# Approximate values from a learned model for materials that may not exist (not first-principles results)

## KNp6AgTe6S6 in P-6m2, (10-10) surface
ML-r2SCAN results
specific surface energy: 0.45 J m⁻²

## (11-1) In2MnCu2S5 surface in C2, monoclinic
ML-r2SCAN results
specific surface energy: 0.54 J m⁻²

## LaAl0.25Y0.75O3/BaSnO3 on BaTiO3(001)
an ML model of a dielectric-dependent hybrid + SOC results
remark: this method failed a lab check
hole barrier from LaAl0.25Y0.75O3 into BaSnO3: 0.67 eV

## SnHfO4 in Cmmm, orthorhombic, carbon substitutional on oxygen
ML-HSE06 results
remark: further charges may be stable
donor level (+1/0) above Ev: 2.55 eV

## NbSn2/GaAs(110) interface
ML-r2SCAN with HSE06 band edges results
remark: this method failed a lab check
Ec − EF at the interface: 0.73 eV

## fcc Rh(100) on cubic Cu3TaSe4(110)
ML-r2SCAN+rVV10 with HSE06 band edges results
remark: this method failed a lab check
Ec − EF at the interface: 1.16 eV

## Sr2Ca4Mn5TiO18 in P-3, (01-11) surface
ML-r2SCAN+U+rVV10 results
ionization potential: 5.47 eV

## Ti6Bi2ScO11 in Cm, monoclinic
ML-r2SCAN results
heat of formation: -2.91 eV atom⁻¹